Rough figures, taken from calculations and perturbed at random

approximate HSE06 predicts that carbon in place of one oxygen atom next to fluorine replacing an oxygen atom in HfZrO4 [Pc] (an ordered alloy) has a pair binding energy at total charge -1 of 0.62 eV.
approximate HSE06 gives Al on Ga's site next to C on N's site in wurtzite GaN [P63mc] a binding energy (positive if they attract) (Al_Ga(0) + C_N(-1) → Al_Ga–C_N(-1)) of -0.12 eV.
approximate HSE06 predicts that the S_O-W_Hf complex in monoclinic HfO2 (remark: a level of S_O–W_Hf may be missing) has a binding energy for S_O(+2) + W_Hf(+2) → S_O–W_Hf(+4) of -0.86 eV.
approximate HSE06 predicts that F occupying one Te site with the V_Cd defect as its nearest neighbour in cubic CdTe has a binding energy of the complex formed via F_Te(+1) + v_Cd(-2) → F_Te–v_Cd(-1) of 0.5 eV.
approximate HSE06 gives the Mg_Al-Zr_Al complex in wurtzite AlN a binding energy (positive if they attract) (Mg_Al(-1) + Zr_Al(+1) → Mg_Al–Zr_Al(0)) of 0.3 eV.
approximate HSE06 gives O substituting for S paired with a H_i interstitial in bulk 2H-WS2 an energy gain upon O_S(0) + H_i(+1) → O_S–H_i(+1) of 0.55 eV.
approximate HSE06 predicts that the Si_Ge substitutional defect and a single Si atom replacing Ge side by side in α-Ge has a reaction energy gain for Si_Ge(0) + Si_Ge(0) → Si_Ge–Si_Ge(0) of -0.18 eV.
approximate HSE06 predicts that interstitial H with Si occupying one As site as its nearest neighbour in zinc-blende BAs has a binding energy (attraction positive) for Si_As(-1) + H_i(-1) → Si_As–H_i(-2) of -0.53 eV.